Properties predicted by machine learning for possibly hypothetical materials (not calculations).

According to ML-DFT (r2SCAN), the (001) surface of BaCO3 (Pmmn) (from the bulk band edges) has an E$_{vac}$ − E$_{VBM}$ of 4.86 eV.
At the ML-DFT (r2SCAN) level, SrAlCu$_5$Ge (P$\bar{3}$1m) shows a formation energy per atom of -0.18 eV per atom.
At the ML-DFT (r2SCAN) level, a crystalline MoVN$_2$ gate electrode on a-ZrO$_2$ (remark: a learned potential made the glass) shows a work of separation with slabs frozen at the interface geometry of 2.07 J/m2.
At the ML-r2SCAN+rVV10 level, a-Ca$_{10}$Ta$_{90}$ (density 2.444 g/cm³) (remark: a learned potential made the glass) shows a formation energy E$_f$ of 0.51 eV per atom.